Predictions of a model fitted to DFT (not first-principles results):

Within ML-r²SCAN+rVV10, a-As15S16Se43Te26 (remark: a learned potential made the glass) is found to have a density ρ of 4.5 g/cm^3. Mg7Ba6H26 in Immm was studied in ML-r2SCAN, where its clamped-ion dielectric permittivity ε(∞) equals 4.0.